Note: every value here is a machine-learned estimate of the named method's result; none was calculated or measured. Some random noise has been added.

The impurity-modified work of separation obtained with ML-predicted r²SCAN for the CoAl(110)/WSi-terminated W5Si3(110) interface with 2.2e14 atoms/cm² of N (remark: not checked against measurements) is 2.9 J m-2.
[ML-predicted r2SCAN+rVV10] The relaxed work of separation (impurity left on the energetically preferred surface) for the Ag(111)/Ti-terminated Ti5Si3(0001) interface with P at an areal density of 4.2 nm^-2 (remark: this method has passed no lab check, and failed one on pairs that react) is about 1.94 J m-2.
Question: For the Mo(110)/tetragonal zirconia-type ZrO2(101) boundary decorated with S at 0.80 monolayer coverage (remark: not checked against measurements), what is the relaxed adhesion energy (work per area to split the interface, minimized over which surface keeps the impurity) in ML-predicted r²SCAN? Answer: about 0.12 J m-2.
Entry for Re(0001) on rutile-type TiO2(101) with 6.0e14 atoms/cm² of S trapped beneath the film (remark: not checked against measurements): ML-predicted r²SCAN interfacial work of separation (both surfaces relaxed, impurity retained by the one that binds it more strongly) = 0.2 J m-2.
For Ru(0001)/Hf-terminated HfB2(0001) with 11.8 atoms/nm² of N between film and substrate (remark: this method has passed no lab check, and failed one on pairs that react), ML-predicted r2SCAN+rVV10 gives the work of adhesion (energy per area to part the interface into relaxed surfaces, leaving the impurity where the energy is lower) as 2.2 J m-2.
Density functional theory with ML-predicted r2SCAN+rVV10 puts the work of separation for the Cu(001)/B-terminated TiB2(0001) interface with 2.5e14 Ti atoms per square centimetre (remark: this method has passed no lab check, and failed one on pairs that react) at 4.1 J m-2.
ML-predicted r2SCAN+rVV10 predicts the relaxed interfacial work of separation for the Ir(111)/OsO2(110) stack with Cl at 3.3 atoms per nm² between the layers (remark: this method has passed no lab check, and failed one on pairs that react) to be 0.85 J m-2.
ML-predicted r²SCAN puts the relaxed separation work (lower of the values for leaving the impurity on the film or on the substrate) for W(110) on α-cristobalite-type SiO2(101) with S at a dose of 4.9e14 cm^-2 where the two meet (remark: not checked against measurements) at 0.1 J m-2.
